Surrogate-model predictions for real and hypothetical materials (not simulated directly).

[ML-r2SCAN] cubic Al₂FeSn (Fm3̄m): Drude plasma energy ħΩ_p = 4.22 eV
[ML-r2SCAN] cubic GaMgPtRh (F4̄3m): Drude plasma energy ħΩ_p = 5.52 eV
[ML-r2SCAN] orthorhombic Al₂Cu₄TiZr (Cmmm): Drude plasma energy ħΩ_p = 3.73 eV
[ML-r2SCAN] orthorhombic GePd₄Re₅ (Amm2): Drude plasma energy ħΩ_p = 3.66 eV
[ML-r2SCAN] orthorhombic As₂₅Cu₁₅Mn₄Sc₆ (Cmc2₁): Drude plasma energy ħΩ_p = 2.34 eV
[ML-r2SCAN, from the Fermi surface] orthorhombic Bi₄CTa₅ (Amm2): ⟨ω_p⟩ = 3.47 eV
[ML-r2SCAN] Sr13LuZn13O27 (Pmmm): Drude plasma energy ħΩ_p = 2.00 eV
[ML-r2SCAN] monoclinic Ba₆Ca₅Sr (C2/m): Drude plasma energy ħΩ_p = 1.55 eV
[ML-r2SCAN] orthorhombic Cr₂Cu₆Pt (Fmmm): Drude plasma energy ħΩ_p = 3.49 eV
[ML-r2SCAN] monoclinic MnRhY₂ (Pm): Drude plasma energy ħΩ_p = 2.11 eV
[ML-r2SCAN+rVV10] monoclinic PtZn (C2/m): Drude plasma energy ħΩ_p = 6.93 eV
[ML-r2SCAN] FeCo4Ga3 (P4/mmm): Drude plasma energy ħΩ_p = 4.24 eV